A fitted model's guesses (not simulated directly).

Compound; Functional; Remark; Electron barrier [eV]
P6₃/mmc Mg(0001) contact on I4̄2d CuInTe₂(001); ML-r2SCAN+rVV10 with HSE06 band edges; this method failed a lab check; 0.46
C2/m TaTe₂(201̄) contact on Pmc2₁ InGaN₂(010) [wurtzite (10-10)]; ML-r2SCAN+rVV10 with HSE06 band edges; this method failed a lab check; 0.53